Estimates, from a fitted model

# ML-estimated bulk modulus K [GPa]; ML-estimated formation enthalpy [eV/atom]; ML-estimated Young's modulus [GPa]; ML-estimated highest phonon frequency [wavenumbers]
Li6Al2WN6 (lithium aluminum tungsten nitride), 92 -0.98 157 886
TiCr2O5, 175 -2.70 239 766
RbH2BrO, 14.6 -1.41 18.0 2392
LaCuAs2, 86 -0.93 100 198
I2TiCl6 (Fm-3m), 10.0 -1.03 14.9 436
MoO9Sc2Sr3 (P-3m1), 146 -3.26 203 812
CN2, 86 0.44 152 2006
BrCl5, 6.7 -0.14 10.6 485
Ti0.9V0.1Cl0.97O0.23, 51 -1.92 76 584
Ni2Al0.84Sn0.16N (nickel aluminum tin nitride), 182 -0.54 195 596
Er2Hf2O7 (erbium hafnium oxide), 175 -3.85 242 796
ZnNi3S4 (zinc nickel sulfide), 99 -0.55 96 380
Al0.2225Ag0.6675B2 (aluminum silver boride) (P6/mmm), 162 0.03 245 1105
Nb0.65Ta0.35N0.927, 337 -1.23 521 614
LiBa3TaO6 (lithium barium tantalum oxide), 89 -3.07 113 749
CoPt4, 255 -0.05 229 204
Y0.06La0.94Te1.85 (yttrium lanthanum telluride), 60 -1.58 73 156
Mo6Se8Sn, 59 -0.55 61 315
Zn0.28Fe0.72O (Fm-3m), 154 -1.56 141 459
Zr2CO, 216 -2.06 303 585
Ga8Sb2Pb3O20, 104 -1.90 117 852
Ge2Cl2O3, 18.0 -1.59 30.9 981
Ca2Ru2Nb2Co4O15, 154 -2.10 165 766
Au0.4Pd0.6Te2 (gold palladium telluride), 57 -0.21 64 178